Compound  Functional  Remark  Work of separation [J/m²]
two-layer CoSb2O3Br2 slab  ML-r2SCAN+rVV10  this method failed a lab check  0.251
two-layer Nb3SI7 slab  ML-r2SCAN+rVV10  this method failed a lab check  0.256
bilayer YOBr  ML-r2SCAN+rVV10  this method failed a lab check  0.242
two-layer LuScTe3 slab  ML-r2SCAN+rVV10  this method failed a lab check  0.282
bilayer NiI2  ML-r2SCAN+rVV10  this method failed a lab check  0.228
two-layer ThTe2 slab  ML-r2SCAN+rVV10  this method failed a lab check  0.255
two-layer NbS3 slab  ML-r2SCAN+rVV10  this method failed a lab check  0.337
two-layer FeAsSe3 slab  ML-r2SCAN+rVV10  this method failed a lab check  0.306
two-layer TeSe3 slab  ML-r2SCAN+rVV10  this method failed a lab check  0.319
two-layer VIrTe4 slab  ML-r2SCAN+rVV10  this method failed a lab check  0.413
two-layer BaGe2Te3 slab  ML-r2SCAN+rVV10  this method failed a lab check  0.322
two-layer AgInP2Se6 slab  ML-r2SCAN+rVV10  this method failed a lab check  0.266